Estimates, from a fitted model

Each compound, then its ML-estimated characteristic Debye temperature [K]
SrY2NiO5 (strontium yttrium nickel oxide), 420
CsTi2Se4 (Fd-3m), 183
B2CaGe2O8, 563
F6FeSi, 414
AsFSrZn, 323
Sr2MnTeO6 (I4/m), 414
MoO (molybdenum oxide), 489
ErCuSi2 (Cmcm), 416
Ce-Nd compound Ce0.01Nd0.99, 160
Ni6Fe6O (nickel iron oxide), 384
TaSb3 (tantalum antimonide) (Pm-3m), 278
Al2As (aluminum arsenide), 354
YCu2Bi2Se1.2S0.8O4, 248
LaAg0.97As1.84Ge0.16, 273
Cr0.83Ga0.17GeTe3, 193
Rb2ZnSnS4, 199
YNaFe2O5 (yttrium sodium iron oxide), 493
TiRuGe (titanium ruthenium germanide), 404
Li2OSb2Ti2, 252
HfSbS, 291
Gd3Bi4Pt3, 179
Pd-V-Pt compound Pd2VPt, 325
Cr2.13Cu0.02Ir5B2 (P4/mbm), 343
Co-Fe-Mo-Ga compound CoFeMoGa, 388